Estimates for ideal, clean interfaces

I4/mcm W5Si3(110) on P63/mmc Zr(10-10) was studied in ML-r2SCAN+rVV10, where its work of separation equals 4.4 J/m².
Within ML-r2SCAN+rVV10, PrCd(110) [Pm-3m] on top of Bi2Te2Se(0001) [R-3m] (remark: this method failed a lab check: work of separation) is found to have a work of separation of 1.1 J/m².
Ta5Si3(110) [I4/mcm] on top of Nb5Ge3(110) [I4/mcm] was studied in ML-r2SCAN+rVV10, where its work of separation equals 5.9 J/m².
Cu3Sn(100) [Pmmn] on top of MgAu(111) [Pm-3m] was studied in ML-r2SCAN+rVV10, where its work of separation equals 1.8 J/m².
LaCd(100) [Pm-3m] on top of Be(0001) [P63/mmc] was studied in ML-r2SCAN+rVV10, where its work of separation equals 2.6 J/m².
ZrB12(110) [Fm-3m] on top of TiSi2(010) [Cmcm] was studied in ML-r2SCAN+rVV10, where its work of separation equals 3.9 J/m².
Within ML-r2SCAN+rVV10, the HfSiO4(101) (zircon type)/Ce(001) interface (remark: this method failed a lab check: a work of adhesion's change between two substrates) is found to have a work of separation of 1.9 J/m².
Li2ZrF6(10-10) [P-31m] on top of Cs2P3(001) [Fmmm] was studied in ML-r2SCAN+rVV10, where its work of separation equals 0.2 J/m².
Within ML-r2SCAN+rVV10, Fd-3m LiGa(110) on Fd-3m Fe3O4(100) is found to have a work of separation of 1.6 J/m².
Au(111) [Fm-3m] on top of Ag(110) [Fm-3m] was studied in ML-r2SCAN+rVV10, where its work of separation equals 2.2 J/m².
LaPd3(110) [Pm-3m] on top of TaSi2(0001) [P6422] was studied in ML-r2SCAN+rVV10, where its work of separation equals 3.7 J/m².
Within ML-r2SCAN+rVV10, MoSi2(001) [I4/mmm] on top of V(110) [Im-3m] is found to have a work of separation of 4.7 J/m².
Within ML-r2SCAN+rVV10, the MoB2(10−14) (rhombohedral MoB2 type)/Ag(111) interface (remark: this method has passed no lab check, and failed one on pairs that react) is found to have a work of separation of 2.3 J/m².
SrPd2(111) [Fd-3m] on top of YB12(111) [Fm-3m] was studied in ML-r2SCAN+rVV10, where its work of separation equals 3.5 J/m².
CuAl2(211) [I4/mcm] on top of MnBi(10-10) [P63/mmc] was studied in ML-r2SCAN+rVV10, where its work of separation equals 1.3 J/m².
BiAlO3(11-20) [R3c] on top of LaAlO3(10-14) [R-3c] was studied in ML-r2SCAN+rVV10, where its work of separation equals 3.7 J/m².